Surrogate-model predictions

Calculations on As on O's site next to a vacancy of In in bixbyite In2O3 with ML-HSE06 yield a fixed-charge binding energy for As_O(+5) + v_In(0) → As_O–v_In(+5) of 5.96 eV.
With estimated HSE06, we obtain for a Ni interstitial beside a V_C vacancy in cubic diamond (C) a binding energy (positive if they attract) (v_C(-1) + Ni_i(-1) → v_C–Ni_i(-2)) of 6.01 eV.